Machine-learning estimates for known or invented materials (not first-principles results):

We ran ML-hybrid DFT (HSE06) on antisite oxygen on the osmium sublattice in Tl$_2$OsO$_5$ [Pnma] (remark: further charges may be stable) and found that its (0/+1) defect level above the top of the valence band is 0.6 eV.
When LiGaCl4 [P21/c] is calculated with ML-r2SCAN+rVV10, the E$_f$ is -1.6 eV per atom.
When amorphous SbPSeS (atomic ratio Sb:P:Se:S = 40:24:21:15) is calculated with ML-r2SCAN with HSE06's shift (remark: a learned potential made the glass; this method failed a lab check), the predicted optical band gap E$_g$ from the Tauc plot is 0.8 eV.
When a Mo$_2$B contact on CdZnTe$_2$(001) is calculated with ML-DFT (r2SCAN), the areal energy density of the interface is 1.7 J m-2.